# Values estimated by a neural network

ML-r²SCAN run on PdZrRh (I4mm) finished: bulk modulus under hydrostatic loading = 179 GPa
ML-r²SCAN run on triclinic Ca4Zr4Ge7O24(CO4) (No. 1) finished: bulk modulus under hydrostatic loading = 117 GPa
ML-r²SCAN run on orthorhombic NiRh5Al6 (No. 71) finished: bulk modulus under hydrostatic loading = 204 GPa
ML-r²SCAN run on orthorhombic BaAg2In2 (No. 62) finished: bulk modulus under hydrostatic loading = 47 GPa
ML-r²SCAN run on trigonal Mg6NGa (No. 144) finished: bulk modulus under hydrostatic loading = 53 GPa
ML-r2SCAN+rVV10 run on hexagonal La4BiAs3 (No. 194) finished: bulk modulus under hydrostatic loading = 65 GPa
ML-r²SCAN run on tetragonal Ta3Sc2Mg (No. 123) finished: bulk modulus under hydrostatic loading = 93 GPa
ML-r²SCAN run on orthorhombic IrAlGa2 (No. 26) finished: bulk modulus under hydrostatic loading = 133 GPa
ML-r²SCAN run on monoclinic AlZn8Sb2Ir7Rh14 (No. 6) finished: bulk modulus under hydrostatic loading = 235 GPa
ML-r²SCAN run on cubic LiNbCoGa (No. 216) finished: bulk modulus under hydrostatic loading = 161 GPa
ML-r²SCAN run on hexagonal BaLa6P6Rh3Au2 (No. 187) finished: bulk modulus under hydrostatic loading = 92 GPa
ML-r²SCAN run on rhombohedral ZrTi2Ni9 (No. 166) finished: bulk modulus under hydrostatic loading = 206 GPa
ML-r2SCAN+U run on trigonal LaSb(NbO4)2 (No. 164) finished: bulk modulus under hydrostatic loading = 62 GPa
ML-r²SCAN run on cubic Pd6PtAg (No. 225) finished: bulk modulus under hydrostatic loading = 183 GPa
ML-r²SCAN run on Ni3IrSi2 (Pmc21) finished: bulk modulus under hydrostatic loading = 235 GPa
ML-r²SCAN run on TiMgIrZn (F-43m) finished: bulk modulus under hydrostatic loading = 148 GPa
ML-r2SCAN+rVV10 run on triclinic C18H34N4O10U (No. 2) finished: bulk modulus under hydrostatic loading = 15 GPa
ML-r²SCAN run on triclinic Sr2Pt7O18 (No. 2) finished: bulk modulus under hydrostatic loading = 132 GPa
ML-r²SCAN run on monoclinic Sr2VZn2 (No. 12) finished: bulk modulus under hydrostatic loading = 32 GPa
ML-r²SCAN run on monoclinic Y5ZnTe4 (No. 12) finished: bulk modulus under hydrostatic loading = 59 GPa
ML-r2SCAN+rVV10 run on monoclinic Fr4Sc6Ge3P2S25 (No. 10) finished: bulk modulus under hydrostatic loading = 27 GPa
ML-r²SCAN run on SHfPdAu (F-43m) finished: bulk modulus under hydrostatic loading = 138 GPa
ML-r²SCAN run on Sc4Ir2In5 (P2/m) finished: bulk modulus under hydrostatic loading = 84 GPa
ML-r²SCAN run on Sr3MgCu5PtAu3 (Pmmm) finished: bulk modulus under hydrostatic loading = 72 GPa